Machine-learning estimates for real and hypothetical materials:

Q: What does ML-r2SCAN+rVV10 give for Pd(111) on LaPO4(001) (monazite structure) (remark: this method failed a lab check)?
A: The work of separation is 0.86 J/m².

Task: estimate the ML-HSE06 result for strontium hydride chloride (space group P4/nmm).
Answer: electronic permittivity 3.29

Q: What does ML-r2SCAN give for glassy Ge₂₁.₁Ta₁₁.₉O₅₇.₇N₉.₄ (remark: a learned potential made the glass)?
A: The predicted gap with tail states is 3.00 eV.

Task: estimate the ML-r2SCAN result for Sc2Ru2Pd (space group Immm).
Answer: plasma frequency 4.43 eV

Q: What does ML-r2SCAN give for a (011̄1)-oriented surface of boron oxide (space group P3̄m1)?
A: The ionization potential is 8.14 eV.

Task: estimate the ML-r2SCAN result for Al₂Y₅LaB₂ (space group P4/mmm).
Answer: bulk modulus 61 GPa

Q: What does ML-r2SCAN give for a (001)-oriented surface of CdHg₂O₂ (space group C2/m)?
A: The ionization potential is 5.44 eV.

Q: What does ML-r2SCAN+rVV10 give for glassy Bi₂₃.₆La₁₆.₄O₆₀ (remark: a learned potential made the glass)?
A: The density is 7.31 g/cm³.